Estimated by a model fitted to DFT

* IGZO (space group P2/m), W at the In position adjacent to an interstitial K atom, an ordered alloy: ML-estimated HSE06 (remark: shallow levels aren't counted) transition level above valence band (+4/+3) 1.73 eV
* α-quartz silica, missing Si atom adjacent to an interstitial Cu atom: ML-predicted HSE06 (remark: shallow levels aren't counted) transition level above valence band (0/-1) 3.44 eV